A fitted model's guesses for known or invented materials.

[ML-r2SCAN+rVV10 with HSE06 band edges] cubic rubidium chloride (100)/gallium selenide (0001) [P6₃/mmc]: ΔEv (RbCl relative to GaSe) = -1.68 eV
[ML-r2SCAN+rVV10 with HSE06 band edges] monoclinic magnesium tungstate (110)/rhombohedral gallium oxide (011̄2): ΔEv (MgWO₄ relative to Ga₂O₃) = -0.27 eV
[ML-r2SCAN+rVV10 with HSE06 band edges] tetragonal thulium oxyiodide (001)/cubic Ca₃PN(110) (remark: 4f levels left out): ΔEv (TmOI relative to Ca₃PN) = -3.61 eV
[ML-r2SCAN+rVV10 with HSE06 band edges] cubic lead telluride (100)/rhombohedral strontium cyanamide (011̄2), fit 2: ΔEv (PbTe relative to SrCN₂) = 1.17 eV